At the ML-HSE06+D3 level, Si4BiAsF4 in R3m shows an estimated energy band gap of 1.51 eV.
At the ML-HSE level, Ca₃Zn₂SF₈ in C2/m shows an estimated energy band gap of 4.29 eV.
At the ML-HSE level, HfAgSbS₄ in P4₁22 shows an estimated energy band gap of 1.57 eV.
According to ML-HSE, Mo₃CuTa₂Ba₃O₁₈ in C2 has an estimated energy band gap of 3.58 eV.
According to ML-HSE, AuLa₄LiO₈ in Cmmm has an estimated energy band gap of 3.37 eV.
At the ML-HSE level, Hf₈Cr₈SrAg₇S₃₂ in Fmm2 shows an estimated energy band gap of 0.00 eV.
According to an ML model of an optimally tuned hybrid with spin-orbit coupling, Rh₂In₆ZnS₁₃ in R3m has an estimated energy band gap of 1.73 eV.
At the ML-HSE level, Pu₃InCs₂O₁₂ in C2/m shows an estimated energy band gap of 2.16 eV.
At the ML-HSE level, gadolinium zirconate in P2₁/c shows an estimated energy band gap of 5.50 eV.
At the ML-HSE level, Ge3N4 in P31c shows an estimated energy band gap of 3.74 eV.
According to ML-HSE, Be₄ZnO₅ in Imm2 has an estimated energy band gap of 5.97 eV.
According to ML-HSE, ordered Cs₀.₅Li₀.₅Te in C2 has an estimated energy band gap of 1.33 eV.